1. P63/mmc Ti2InN(0001) on Fm-3m ZrO2(111): ML-r2SCAN+rVV10 (remark: this method failed a lab check) work of separation 2.5 J/m²
2. EuZn2Sn2 in P4/nmm: ML-r2SCAN formation energy -0.4 eV/atom
3. a-S68Ge21Sn11: an ML model of a learned potential density 2.8 g/cm³
4. TiTeO in P3m1: ML-r2SCAN+rVV10 plasma frequency 2.6 eV
5. Fr2ZnGe6As6Se20 in Pnma: ML-HSE06 estimated band gap 1.8 eV
6. calcium stannate/strontium stannate interface grown on LaScO3(001): an ML model of a dielectric-dependent hybrid+SOC (remark: this method failed a lab check) hole barrier from the first layer into the second 0.0 eV
7. Ge0.09375Si0.90625/Ge0.5625Si0.4375 interface grown on Si0.25Ge0.75(001): ML-HSE06+SOC (remark: this method failed a lab check) electron barrier from the first layer into the second 0.4 eV
8. indium arsenide (111)A (F-43m) covered by calcium dialuminate (110) (C2/c): ML-r2SCAN+rVV10 with HSE06 band edges valence offset (film less substrate) -3.3 eV
9. F-43m ZnS(100) on F-43m GaN(110): ML-r2SCAN+rVV10 (remark: this method failed a lab check) work of separation 1.4 J/m²
10. Ba3Hf on amorphous SiO2: ML-r2SCAN (remark: a learned potential made the glass) unrelaxed work of separation 3.0 J/m²
11. LiNiVO4 in Imma: ML-HSE06 electronic permittivity 4.4
12. C10H6CdN12 in I4_1/amd: ML-r2SCAN+rVV10 electron effective mass 8 m_e
13. cadmium selenide (11-20) (P6_3mc) contacted by vanadium aluminum carbide (0001) (P6_3/mmc): ML-r2SCAN+rVV10 with HSE06 band edges (remark: this method failed a lab check) electron barrier -0.4 eV
14. Na2Si4O9 in P63/m: ML-r2SCAN bulk modulus 112 GPa
15. RaLi2VBiF12 in P2/c: ML-r2SCAN hole mass 5 m_e
16. Ba2ZnO3(001) (C2/c) contacted by LuPd(110) (Pm-3m): ML-r2SCAN+rVV10 with HSE06 band edges (remark: this method failed a lab check) electron barrier 0.6 eV
17. HfNi4Sn in F-43m: ML-r2SCAN plasma frequency 2.5 eV
18. PtNb in P213: ML-PBEsol+SOC resistivity at 300 K 77 μΩ cm
19. zirconium trialuminide (001) (I4/mmm)/indium nitride (10-10) (P6_3mc) junction: ML-r2SCAN+rVV10 (remark: this method failed a lab check) work of separation 2.7 J/m²
20. two-layer YInAs: ML-r2SCAN+rVV10 (remark: this method failed a lab check) work of separation 0.37 J/m²
21. amorphous Si37Zn29Mg20Hf14 oxide: ML-r2SCAN (remark: a learned potential made the glass) static dielectric constant 9
22. Sb on ZnO(000-1): ML-r2SCAN with HSE06 band edges (remark: this method failed a lab check) electron barrier 0.7 eV
23. antifluorite magnesium methanide, Li-for-Mg substitution: ML-r2SCAN with HSE06 band edges (remark: further charges may be stable) transition level above valence band (0/-1) 0.0 eV
24. BeZnSi2P4 in I-4, Au-for-Be substitution: ML-r2SCAN with HSE06 band edges (remark: further charges may be stable) transition level above valence band (0/-1) 0.7 eV
25. amorphous SiO2/HfO2 with a mixed-oxide dipole layer (50% Ag, 50% Lu, 10.9×10¹⁴ cations/cm²): ML-r2SCAN (remark: a learned potential made the glass; this method failed a lab check; the HfO2 is largely crystalline) threshold shift -0.80 V
26. Mn2GeTe4 olivine, H interstitial: ML-HSE06 (remark: further charges may be stable) transition level above valence band (+1/0) 0.5 eV
27. NaWSbO6 in P312: ML-r2SCAN electronic permittivity by r2SCAN 3.7
28. scheelite-structured calcium molybdate (112)/silver(001) interface: ML-r2SCAN+rVV10 (remark: this method failed a lab check) work of separation 0.6 J/m²
29. Bi in R-3m, dilute Sn solute: ML-r2SCAN+rVV10 heat of solution from its element 0.2 eV
30. Ba3HfS5 in I4/mcm, Hf vacancy, at the chemical potential limit most favorable to the defect: ML-r2SCAN+rVV10 with HSE06 band edges (remark: further charges may be stable) formation energy with Fermi level in mid gap 1.4 eV
31. a-CaO-HfO2-In2O3 (molar ratio 71.1:25.8:3.1): ML-r2SCAN (remark: a learned potential made the glass) static dielectric constant 15
32. PdCu4Au5 in P4/mmm: ML-r2SCAN shear modulus 32 GPa